Estimates, from a fitted model

For each compound: ML-estimated highest optical phonon frequency [cm^-1]; ML-estimated enthalpy of formation from the elements [eV per atom]; ML-estimated thermal conductivity κ [W/(m K)]
LuI, 129 -1.11 3.61
CsGaF₄, 594 -3.07 1.65
BaIr₂Se₄, 229 -0.85 1.90
SrB8, 1222 -0.39 25.1
Nd₇Ti₆PO₂₅, 861 -3.56 1.79
H₉N₂Cl₃, 2872 -0.63 1.79
K4CaI6, 160 -1.74 0.76
MnH₅O₆, 2781 -0.96 2.37
AgHP, 1532 0.06 1.65
Mg₂As₁.₇P₀.₃O₇, 1096 -2.27 3.92
Ca₂ZnTeO₆, 748 -2.37 2.60
Al3SbAs2, 369 -0.47 24.7
Cs₂NaY₀.₉₉Sn₀.₀₁Cl₆, 282 -2.49 0.77
EuNbGa, 223 -0.37 5.9
FeHfN2, 668 -1.13 10.3
TiC₀.₉₁₂₉N₀.₀₄₈₁, 637 -0.99 39.7
H₃PTe₃S₁₃, 1393 -0.07 1.06
Sm₃Fe₅O₁₂ (Ia-3d), 722 -2.55 5.1
NaYSe₂, 201 -1.95 3.12
RbKPdHf₂, 233 -0.09 10.3
CdBi₂Se₄, 176 -0.41 0.78
Cu₂SbReO₄, 738 -1.14 2.02
RbNaSe₅ (Ibam), 268 -0.60 0.67
GdAl, 256 -0.48 10.5
Sr₄Ta₂O₉, 813 -3.29 2.30
Na₉CaGeAs₅, 283 -0.63 1.08
Co₀.₉₉Cu₀.₀₁Se₂, 273 -0.42 6.3
BaNb₂O₄ (Pbcm), 693 -2.88 5.1
LiGaGeSe₄, 355 -0.74 2.05
Sb₂CoH₄O₈, 2300 -1.38 3.23
Sr₂YTaSi₃O₁₂, 1064 -3.37 1.58
Na2ZnO2, 575 -1.64 4.48